At the ML-GW (G0W0@r2SCAN) level, BaPo3ClF13 (P-43m) shows a predicted energy gap of 7.3 eV.
According to ML-r2SCAN meta-GGA, LaMnOSe (Cmme) has an ε_inf of 7.5.
According to ML-r2SCAN+rVV10, Zn5Ga6Se4S10 (P6_3mc) has an electron effective mass m* of 0.21 m₀.
According to ML-r2SCAN+rVV10, ZnGa2Se3S (P1) (at a temperature of 300 K) has a lattice thermal conductivity without isotope scattering of 10 W/m-K.
According to ML-r2SCAN+rVV10, YHS (P-6m2) has a K_0 of 101 GPa.
According to ML-r2SCAN meta-GGA, a neutral magnesium vacancy in MgGa2TiO6 (R-3) (Mg-rich limit) has a defect formation energy of 9.3 eV.
At the ML-r2SCAN meta-GGA level, Y3IrO7 (Cmcm) (remark: without LO-TO splitting) shows a highest phonon wavenumber at q = 0 (without LO–TO splitting) of 767 cm^-1.
At the ML-r2SCAN+rVV10 level, amorphous Si62P38 oxide (remark: a learned potential made the glass) shows a mass density (ρ) of 2.3 g/cm^3.
According to ML-r2SCAN meta-GGA, the (001) surface of C6H8Br2HgN2 (P-1) has a VBM depth below vacuum of 6.4 eV.
At the ML-r2SCAN meta-GGA level, MgGe(ScO3)2 (R-3) shows an ε_inf of 3.9.
At the ML-HSE06 hybrid DFT level, Zn3BN3 (P2_13) shows an ε_inf of 5.1.
According to ML-r2SCAN+U+rVV10, PbRh2F11 (Iba2) has a heat of formation of -1.8 eV per atom.